Q: What does ML-HSE06 give for amorphous Si79Mg21 oxynitride with 10% N (remark: a learned potential made the glass)?
A: The estimated energy gap including band tails is 4.90 eV.

Q: What does ML-HSE06 give for amorphous Si90Ta10 oxynitride with 22% N (remark: a learned potential made the glass)?
A: The estimated energy gap including band tails is 3.69 eV.

Q: What does ML-r²SCAN give for a-Si-Mg-La-O (cation ratio Si:Mg:La = 66:30:4) (remark: a learned potential made the glass)?
A: The estimated energy gap including band tails is 4.33 eV.

Q: What does ML-HSE06 give for a-Si-Ta-Mg-O (cation ratio Si:Ta:Mg = 57:28:15) (remark: a learned potential made the glass)?
A: The estimated energy gap including band tails is 5.01 eV.

Q: What does ML-r²SCAN give for amorphous Sb oxynitride with 35% N (remark: a learned potential made the glass)?
A: The estimated energy gap including band tails is 1.90 eV.

Task: estimate the ML-HSE06 result for a-Al-Si-Sr-O (cation ratio Al:Si:Sr = 53:31:16) (remark: a learned potential made the glass).
Answer: estimated energy gap including band tails 5.38 eV

Task: estimate the ML-r²SCAN result for amorphous Al60As34Ti6 oxynitride with 40% N (remark: a learned potential made the glass).
Answer: estimated energy gap including band tails 2.31 eV

Task: estimate the ML-HSE06 result for amorphous Ta58Mg22Si20 oxynitride with 40% N (remark: a learned potential made the glass).
Answer: estimated energy gap including band tails 3.31 eV

Task: estimate the ML-r2SCAN+D3 result for amorphous arsenic-antimony-sulfur (12 at.% As, 24 at.% Sb and 64 at.% S) (remark: a learned potential made the glass).
Answer: estimated electronic band gap ignoring tail states 1.76 eV

Q: What does ML-r²SCAN give for a-Al-Si-Y-O (cation ratio Al:Si:Y = 47:37:16) (remark: a learned potential made the glass)?
A: The estimated energy gap including band tails is 4.51 eV.

Q: What does ML-HSE06 give for amorphous Si63Ta26Al6Ti5 oxide (remark: a learned potential made the glass)?
A: The estimated energy gap including band tails is 4.91 eV.

Q: What does ML-HSE06 give for amorphous germanium-silicon-arsenic-selenium (11 at.% Ge, 10 at.% Si, 23 at.% As and 56 at.% Se) (remark: a learned potential made the glass)?
A: The estimated electronic band gap ignoring tail states is 2.30 eV.